Properties predicted by machine learning for real and hypothetical materials (not simulated directly):

Calculations on BiSb₂Zr₂ [P4/mbm, #127] with ML-r2SCAN meta-GGA yield an unscreened plasma frequency of 3.08 eV.